{"compound": "WOI2Br2", "space_group": "#12", "method": "ML-r2SCAN+rVV10", "estimated band gap Eg [eV]": 0.32}
{"compound": "NiSi3V2Sb6O24", "space_group": "#146", "method": "ML-r2SCAN+U", "G-modulus [GPa]": 83}
{"compound": "TiP in contact with GaP(100)", "method": "ML-r2SCAN with HSE06 band edges", "remark": "this method failed a lab check", "electron injection barrier [eV]": 1.13}
{"compound": "ordered K4Mo0.75W0.25O5", "space_group": "#79", "method": "ML-DFT (r2SCAN)", "electron effective mass m* [m0]": 10.9}
{"compound": "FeBa2GeS5(100) surface", "space_group": "#62", "system": "from the bulk band edges", "method": "ML-hybrid DFT (HSE06)", "ionization energy [eV]": 5.77}
{"compound": "Al4FeSi2Ni17", "space_group": "Imm2", "method": "ML-DFT (r2SCAN)", "G-modulus [GPa]": 94}
{"compound": "PtLiK3O4", "space_group": "#15", "method": "ML-r2SCAN, quasi-harmonic to first order", "direction-averaged linear expansion coefficient αL(300 K) computed with the r2SCAN functional [10⁻⁶/K]": 22.9}
{"compound": "amorphous Si0.73Al0.22La0.05O1.524N0.228", "method": "ML-DFT (r2SCAN)", "remark": "a learned potential made the glass", "formation energy [eV atom⁻¹]": -2.71}
{"compound": "MgV3Ru4", "space_group": "P4/mmm", "method": "ML-DFT (r2SCAN)", "bulk modulus B [GPa]": 223}
{"compound": "TaHfYB6", "space_group": "#187", "method": "ML-DFT (r2SCAN)", "bulk modulus B [GPa]": 239}
{"compound": "Ni5PS2(001) surface", "space_group": "#139", "method": "ML-DFT (r2SCAN)", "E_vac − EF [eV]": 5.17}
{"compound": "Mo", "space_group": "Im-3m", "system": "dilute Sc solute", "method": "ML-DFT (r2SCAN)", "impurity solution energy relative to its pure element [eV]": -0.13}